Surrogate-model predictions

At the surrogate r²SCAN+rVV10 level, Pm-3m FeRh(100) deposited on Fm-3m BaF2(110) (remark: this method failed a lab check: work of separation) shows a work of separation of 0.91 J/m².
At the surrogate r²SCAN+rVV10 level, P63/mcm Hf5Ge3(10-10) deposited on R-3c PrAlO3(01-12) (remark: this method failed a lab check: work of separation) shows a work of separation of 1.91 J/m².
At the surrogate r²SCAN+rVV10 level, the Y(0001)/RuO2(110) interface (remark: this method has passed no lab check, and failed one on pairs that react) shows a work of separation of 5.65 J/m².
At the surrogate r²SCAN+rVV10 level, the Ca(111)/YPO4(100) interface (remark: this method failed a lab check: a work of adhesion's change between two substrates) shows a work of separation of 1.06 J/m².
At the surrogate r²SCAN+rVV10 level, Imma BaAg2(112) deposited on Pm-3m TmAu(110) shows a work of separation of 1.61 J/m².
At the surrogate r²SCAN+rVV10 level, P21 Te2O5(001) deposited on C2/c SnNb2O6(100) shows a work of separation of 0.51 J/m².
According to surrogate r²SCAN+rVV10, I-4 ZnAl2Se4(100) on F-43m ZnS(110) has a work of separation of 0.19 J/m².
At the surrogate r²SCAN+rVV10 level, P41212 SiO2(001) deposited on F-43m BeS(100) shows a work of separation of 2.95 J/m².